Estimated by a model fitted to DFT

With estimated r2SCAN+rVV10, we obtain for I4/mmm Gd2BiO2(001) on C2/m CoGe(100) an ideal work of separation (W_sep) of 2.62 J/m^2.
With estimated r2SCAN+rVV10, we obtain for Fm-3m PrN(100) on P42/mnm TiO2(100) an ideal work of separation (W_sep) of 0.9 J/m^2.
With estimated r2SCAN+rVV10, we obtain for NbN (10-11) [P-6m2]/RbLaSe2 (0001) [R-3m] (remark: this method failed a lab check: work of separation) an ideal work of separation (W_sep) of 0.29 J/m^2.
Calculations on Pd3B (001) [Pnma]/ScGe (001) [Cmcm] with estimated r2SCAN+rVV10 yield an ideal work of separation (W_sep) of 2.69 J/m^2.
Calculations on MnPd (110) [P4/mmm]/Ta3N5 (001) [Cmcm] with estimated r2SCAN+rVV10 (remark: this method failed a lab check: work of separation) yield an ideal work of separation (W_sep) of 2.2 J/m^2.
Calculations on Pm-3m LaPd3(111) on Fm-3m Pd(100) with estimated r2SCAN+rVV10 yield an ideal work of separation (W_sep) of 3.2 J/m^2.
With estimated r2SCAN+rVV10, we obtain for P63/mmc MoTe2(0001) on Immm LiC(011) an ideal work of separation (W_sep) of 0.31 J/m^2.
Calculations on MgI2 (0001) [P-3m1]/BiF3 (101) [Pnma] with estimated r2SCAN+rVV10 yield an ideal work of separation (W_sep) of 0.21 J/m^2.
With estimated r2SCAN+rVV10, we obtain for HfS2 (0001) [P-3m1]/ZnV2O6 (001) [C2/m] an ideal work of separation (W_sep) of 0.25 J/m^2.
With estimated r2SCAN+rVV10, we obtain for Al3Sc(111) on CeO2(110) (fluorite structure) (remark: this method failed a lab check: a work of adhesion's change between two substrates) a separation work of 2.12 J/m^2.
Calculations on SrCN2 (01-12) [R-3m]/AgLaOS (001) [P4/nmm] with estimated r2SCAN+rVV10 yield an ideal work of separation (W_sep) of 0.8 J/m^2.
Calculations on R-3c InBO3(10-11) on R-3c IrF3(01-12) with estimated r2SCAN+rVV10 yield an ideal work of separation (W_sep) of 1.37 J/m^2.
With estimated r2SCAN+rVV10, we obtain for ZnAs (100) [Pbca]/ZnSiN2 (010) [Pna21] an ideal work of separation (W_sep) of 1.3 J/m^2.
With estimated r2SCAN+rVV10, we obtain for GdTaO4 (001) [P2/c]/InPO4 (011) [Cmcm] an ideal work of separation (W_sep) of 1.6 J/m^2.
With estimated r2SCAN+rVV10, we obtain for Pm-3m Ti3AlC(111) on Pm-3m ScAl3(111) an ideal work of separation (W_sep) of 4.06 J/m^2.
Calculations on I41/amd BaCu2O2(001) on R-3m Ba2NF(10-14) with estimated r2SCAN+rVV10 yield an ideal work of separation (W_sep) of 1.47 J/m^2.
With estimated r2SCAN+rVV10, we obtain for FeCo (110) [Pm-3m]/LaPt2 (110) [Fd-3m] an ideal work of separation (W_sep) of 3.17 J/m^2.
Calculations on Pnma IrSi(010) on Fd-3m Ag2MoO4(111) with estimated r2SCAN+rVV10 (remark: this method failed a lab check: work of separation) yield an ideal work of separation (W_sep) of 1.46 J/m^2.
Calculations on P4/nmm PrSF(001) on R-3m KLaS2(10-14) with estimated r2SCAN+rVV10 yield an ideal work of separation (W_sep) of 0.46 J/m^2.
With estimated r2SCAN+rVV10, we obtain for TlBiS2 (10-14) [R-3m]/BaSnO3 (110) [Pm-3m] an ideal work of separation (W_sep) of 0.95 J/m^2.
Calculations on Fm-3m Co2MnAl(100) on C2/m Ni3Sn4(001) with estimated r2SCAN+rVV10 yield an ideal work of separation (W_sep) of 3.44 J/m^2.
Calculations on Fm-3m PbSe(100) on P-3m1 ZrS2(0001) with estimated r2SCAN+rVV10 yield an ideal work of separation (W_sep) of 0.37 J/m^2.
Calculations on Ccce AuSn4(010) on Fm-3m CaSe(100) with estimated r2SCAN+rVV10 (remark: this method failed a lab check: work of separation) yield an ideal work of separation (W_sep) of 0.48 J/m^2.
Calculations on Cu3NbS4 (110) [P-43m]/CsPbBr3 (010) [Pnma] with estimated r2SCAN+rVV10 yield an ideal work of separation (W_sep) of 0.62 J/m^2.
With estimated r2SCAN+rVV10, we obtain for Ni3C (11-23) [R-3c]/Co (10-10) [P63/mmc] an ideal work of separation (W_sep) of 4.2 J/m^2.
Calculations on Fm-3m ErSb(100) on R-3m HgIn(10-14) with estimated r2SCAN+rVV10 yield an ideal work of separation (W_sep) of 1.03 J/m^2.
With estimated r2SCAN+rVV10, we obtain for MoS2 (0001) [P63/mmc]/YFeO3 (110) [Pnma] an ideal work of separation (W_sep) of 0.45 J/m^2.
With estimated r2SCAN+rVV10, we obtain for Pt (111) [Fm-3m]/NbP (001) [I41md] an ideal work of separation (W_sep) of 5.48 J/m^2.
With estimated r2SCAN+rVV10, we obtain for Fm-3m Rb2O(111) on I4/mmm K2MgH4(001) an ideal work of separation (W_sep) of 0.23 J/m^2.
Calculations on Mg-terminated MgB2 (0001) with a La (001) overlayer with estimated r2SCAN+rVV10 (remark: this method has passed no lab check, and failed one on pairs that react) yield a separation work of 1.6 J/m^2.
With estimated r2SCAN+rVV10, we obtain for TiSe2 (0001) [P-3m1]/SnTe (100) [Fm-3m] (remark: this method failed a lab check: work of separation) an ideal work of separation (W_sep) of 0.42 J/m^2.
With estimated r2SCAN+rVV10, we obtain for Ag2F (01-11) [P-3m1]/RbErS2 (10-14) [R-3m] (remark: this method failed a lab check: work of separation) an ideal work of separation (W_sep) of 0.9 J/m^2.